Ag2Hg(TeO3)2 (space group P-1), (11-1) surface by ML-r2SCAN -> surface energy 0.3 J/m²
(201̄) monoclinic CoCrTa₂C₃ surface (space group Cm, monoclinic) by ML-r2SCAN -> surface energy 1.9 J/m²
(112̄0) trigonal AgErTe₂ surface (space group P3m1, trigonal) by ML-r2SCAN -> surface energy 0.4 J/m²
Ba8Mg2As3Sb3O24 (space group Pm-3m), (111) surface by ML-r2SCAN -> surface energy 0.9 J/m²
(100) orthorhombic Al₃Zr₂Ge₄ surface (space group Pnma, orthorhombic) by ML-r2SCAN -> surface energy 1.1 J/m²
(101̄) monoclinic PdSc₄Te surface (space group P2₁/m, monoclinic) by ML-r2SCAN -> surface energy 1.0 J/m²
(131) orthorhombic In₅Mg₄ surface (space group Cmmm, orthorhombic) by ML-r2SCAN+rVV10 -> surface energy 0.6 J/m²
(101̄1) hexagonal RhAgO₂ surface (space group P6₃/mmc, hexagonal) by ML-r2SCAN+U -> surface energy 1.5 J/m²
(100) tetragonal Au₂NaK₂ surface (space group P4₂/mnm, tetragonal) by ML-r2SCAN -> surface energy 0.3 J/m²
(100) cubic InK₃O₃ surface (space group I4̄3m, cubic) by ML-r2SCAN -> surface energy 0.5 J/m²
(100) monoclinic BiSe₃ surface (space group P2₁/m, monoclinic) by ML-r2SCAN+D4 -> surface energy 0.2 J/m²
(101) tetragonal Fe₅Zr₂SiB₂ surface (space group P4/mbm, tetragonal) by ML-r2SCAN -> surface energy 2.4 J/m²
Pa5Ni4In (space group P4/m), (001) surface by ML-r2SCAN -> surface energy 1.6 J/m²
(110) tetragonal CuNbSi surface (space group P4/nmm, tetragonal) by ML-r2SCAN -> surface energy 2.1 J/m²
(0001) hexagonal SrLiAs surface (space group P6₃/mmc, hexagonal) by ML-r2SCAN+rVV10 -> surface energy 0.9 J/m²
(101) monoclinic ordered Cs₂Si₀.₇₅Ge₀.₂₅SO₂ surface (space group P2/m, monoclinic) by ML-r2SCAN+rVV10 -> surface energy 0.3 J/m²